crystal & symmetry & system & functional & remark & result \\
\hline
melt-quenched amorphous aluminum boron silicon sodium oxide (B/(Al+B+Si+Na) = 0.28, Si/(Al+B+Si+Na) = 0.25, Na/(Al+B+Si+Na) = 0.05) & - & - & ML-r2SCAN+rVV10 & a learned potential made the glass & formation energy per atom (E_form) -2.91 eV per atom \\
Mg2Pt3Al5 & Cmc21, #36 & - & ML-r2SCAN meta-GGA & - & plasma energy ħω_p 4.27 eV \\
Er2Te4O11(11-1) slab & C2/c, #15 & - & ML-r2SCAN+rVV10 & - & surface energy γ 0.68 J m-2 \\
In8Si3Pd2Pt3O28 & R-3m, #166 & - & ML-DFT (PBEsol) & - & shear modulus μ 94 GPa \\
In0.125Al0.8125Ga0.0625As–In0.125Al0.875As0.5625Sb0.4375 heterointerface on a (001) InAs substrate & - & - & ML-HSE06 + spin-orbit coupling & this method failed a lab check & valence band offset Ev(In0.125Al0.8125Ga0.0625As) − Ev(In0.125Al0.875As0.5625Sb0.4375) -0.17 eV \\
EuRh2P2(110) slab & I4/mmm, #139 & - & ML-r2SCAN meta-GGA & - & work function 3.67 eV \\
melt-quenched amorphous lanthanum zinc oxide (Zn/(La+Zn) = 0.43) & - & - & ML-r2SCAN+rVV10 & a learned potential made the glass & formation energy per atom (E_form) -2.86 eV per atom \\
VFePd4Ga2 & P4/mmm & - & ML-r2SCAN meta-GGA & - & ΔEf -0.41 eV per atom \\
BaTaVO6(012) slab & Pmc21, #26 & from the bulk band edges & ML-HSE06 hybrid DFT & - & ionization potential 8.10 eV \\
Li3NiMnGaCr2O8 & C222, #21 & - & ML-r2SCAN+U & - & shear modulus μ 89 GPa \\
Hf4SnB2N2(11-20) slab & P63mc, #186 & - & ML-DFT (PBEsol) & - & work function 3.58 eV \\
PbHf0.75Ti0.25O3–KTaO3 heterointerface on a (001) Ba0.5Pb0.5TiO3 substrate & - & - & an ML model of a dielectric-dependent hybrid + spin-orbit coupling & this method failed a lab check & valence band offset Ev(PbHf0.75Ti0.25O3) − Ev(KTaO3) 1.05 eV \\
polar orthorhombic ZrO2(110) with a tetragonal CdSnP2(110) overlayer & - & - & ML-r2SCAN+rVV10 with HSE06 band edges & - & valence band offset Ev(CdSnP2) − Ev(ZrO2) 2.91 eV \\
Ag2SiTeS4 & P1, #1 & - & ML-r2SCAN+rVV10 & without LO-TO splitting & highest optical phonon frequency at Γ 532 1/cm \\
Cs7VO6 & R3, #146 & vanadium antisite on the Cs site & ML-HSE06 hybrid DFT & further charges may be stable & acceptor level (0/-) above Ev 2.90 eV \\
Hf4GaN2(130) slab & Cmcm, #63 & - & ML-RPBE & - & hydrogen adsorption energy calculated with the RPBE functional -1.18 eV \\